Task: estimate the ML-r2SCAN and HSE06 result for Mg2In3CrSe8 (space group R-3m).
Answer: high-frequency relative permittivity 7.0

Task: estimate the ML-r2SCAN result for Be2N3V (space group Cmc21).
Answer: high-frequency relative permittivity 7.4

Task: estimate the ML-HSE06, on the structure from r2SCAN+rVV10 result for Ca2GaTe5Y (space group Cmc21).
Answer: high-frequency dielectric constant (HSE06) 8.0

Task: estimate the ML-r2SCAN result for Be13P6Si2 (space group I-43m).
Answer: high-frequency relative permittivity 12

Task: estimate the ML-r2SCAN result for LiBiPd2O4 (space group P4/nmm).
Answer: high-frequency relative permittivity 8

Task: estimate the ML-r2SCAN0 result for AlBNa2O4 (space group I-4).
Answer: high-frequency relative permittivity 2.4

Task: estimate the ML-r2SCAN result for H4La3ScSeTe3 (space group P31).
Answer: high-frequency relative permittivity 9

Q: What does ML-r2SCAN+U and HSE06 give for F13LaV3Zr (space group P-1)?
A: The high-frequency relative permittivity is 2.4.

Task: estimate the ML-r2SCAN result for Cd2BeTe3 (space group P42/mnm).
Answer: optical dielectric constant calculated with r2SCAN 7.2

Q: What does ML-HSE06 give for AlAsGa2Se3 (space group Cm)?
A: The high-frequency relative permittivity is 7.1.

Q: What does ML-r2SCAN give for H4MgN12P6 (space group Cmce)?
A: The high-frequency relative permittivity is 3.7.

Task: estimate the ML-r2SCAN result for sillenite Bi12GeO20.
Answer: optical dielectric constant calculated with r2SCAN 5.6